ML estimates for materials that may not exist (not first-principles results):

When BaNd2CoS5 (space group I4/mcm) is calculated with ML-r2SCAN, the maximum phonon frequency is 399 cm-1. We ran ML-r2SCAN on monocalcium silicate (space group Pnma, no. 62) and found that its maximum phonon frequency is 905 cm-1. We ran ML-r2SCAN+U on Li2SmYFe2W2O12 (space group P21) and found that its maximum phonon frequency is 823 cm-1. We ran ML-r2SCAN+rVV10 on Br3 K5 O2 (space group P4/mbm, no. 127) and found that its maximum phonon frequency is 568 cm-1.